# Predictions of a model fitted to DFT for known or invented materials

With ML-r2SCAN and r2SCAN+rVV10, we obtain for NaPaSnSe5S (space group #147) an ε(0) of 15.4.
Calculations on Sr5Al4Se10 (space group #82) with ML-r2SCAN and r2SCAN+rVV10 yield an ε(0) of 14.5.
Calculations on CsPaS3 (space group #221) with ML-r²SCAN yield an ε(0) of 30.7.
Calculations on Cu6GeWS8 (space group P63mc) with ML-r²SCAN yield an ε(0) of 8.0.
Calculations on NaCoHfS3 (space group #11) with ML-r2SCAN+U+rVV10 and HSE06 yield an ε(0) of 15.7.
With ML-r²SCAN, we obtain for KBa3POTe (space group I4mm) an ε(0) of 22.3.
With ML-r²SCAN, we obtain for TiPtO4 (space group I41md) an ε(0) of 37.3.
Calculations on Gd3InO6 (space group #206) with ML-r2SCAN+U, with HSE06's ε∞ yield an ε(0) of 13.1.
With ML-r2SCAN+rVV10, we obtain for Rb3Rh2I9 (space group #194) an ε(0) of 8.1.
With ML-r2SCAN+U and HSE06, we obtain for Rb3Fe2F9 (space group #194) an ε(0) of 6.7.
Calculations on CoSnO3 (space group #148) with ML-r2SCANh yield an ε(0) of 11.1.
Calculations on Mg2V2Ag3Sb24AsO47 (space group #14) with ML-r²SCAN yield an ε(0) of 21.2.
Calculations on CsBaH3Pd (space group P2/m) with ML-r2SCAN and r2SCAN+rVV10 yield an ε(0) of 10.2.
With ML-r2SCAN+U, with HSE06's ε∞, we obtain for PbMn4O7(SeO3) (space group #1) an ε(0) of 13.7.
Calculations on TlTm3V4O16 (space group #115) with ML-r2SCAN0 yield an ε(0) of 13.3.
Calculations on Si2P2Se6 (space group #6) with ML-r2SCAN and r2SCAN+rVV10 yield an ε(0) of 8.1.
With ML-r²SCAN, we obtain for KTl2AuO2 (space group #58) an ε(0) of 13.8.
With ML-r²SCAN, we obtain for Li3(B2H7)(BH4)2 (space group #49) an ε(0) of 5.95.
With ML-r²SCAN, we obtain for Cs2TiC2O6 (space group #154) an ε(0) of 8.9.
Calculations on Cd2Ta2O7 (space group #2) with ML-r²SCAN yield an ε(0) of 19.2.
Calculations on BaSi2O5 (space group #3) with ML-r²SCAN yield an ε(0) of 7.8.
Calculations on Sr2NiMoO6 (space group #3) with ML-PBEsol+U yield an ε(0) of 22.9.
Calculations on Be2SiTe3O10 (space group #2) with ML-r2SCAN and HSE06 yield an ε(0) of 9.7.
Calculations on GdTaO4 (space group #14) with ML-r²SCAN yield an ε(0) of 45.4.
With ML-HSEsol, we obtain for CsAlSe2 (space group Ibam) an ε(0) of 7.2.
With ML-r2SCANh, we obtain for NaBa2BiTi4O12 (space group Pm) an ε(0) of 53.2.
With ML-r²SCAN, we obtain for Mg2OS (space group Pmmn) an ε(0) of 14.0.
With ML-r2SCAN and HSE06, we obtain for Sr4CuCdW2O12 (space group #14) an ε(0) of 24.1.
Calculations on Mg15FeO16 (space group #8) with ML-r2SCAN, with HSE06's ε∞ yield an ε(0) of 10.3.
Calculations on La8Nb12As2O47 (space group #12) with ML-r²SCAN yield an ε(0) of 23.4.
With ML-r²SCAN, we obtain for YBiO3 (space group R-3) an ε(0) of 21.8.
With ML-r2SCAN+rVV10 and HSE06, we obtain for PbSnO4 (space group P21212) an ε(0) of 14.4.